A fitted model's guesses for materials that may not exist (not calculations).

ML-r²SCAN+U gives Cr3V11LaCaO30 (P3) a mean electron mass of 10 electron masses.